ML-DFT (r2SCAN) predicts that Ag2Al5Li3S10 (space group I-4) has an elastic shear modulus of 22.8 GPa.
ML-DFT (r2SCAN) gives Ac3MgPd2 (space group Pnnm) an elastic shear modulus of 15.7 GPa.